# Values estimated by a neural network for materials that may not exist (not first-principles results)

crystal	method	remark	result
NdSF (001) [P4/nmm] covered by sodium iodide (100) [Fm3̄m]	ML-r2SCAN+rVV10 with HSE06 band edges	4f levels left out	valence band discontinuity ΔEv (positive if higher in NaI) 0.1 eV
Ba₂PdF₆ (100) [Cmce] covered by silica (001) [I4̄2d]	ML-r2SCAN+rVV10 with HSE06 band edges	-	valence band discontinuity ΔEv (positive if higher in SiO₂) -1.6 eV
lutetium titanate (100) [Fd3̄m] covered by silicon disulfide (100) [Ibam]	ML-r2SCAN+rVV10 with HSE06 band edges	-	valence band discontinuity ΔEv (positive if higher in SiS₂) 0.2 eV
magnesium fluoride (100) [P4₂/mnm] covered by silica (110) [I4̄2d]	ML-r2SCAN+rVV10 with HSE06 band edges	-	valence band discontinuity ΔEv (positive if higher in SiO₂) 1.5 eV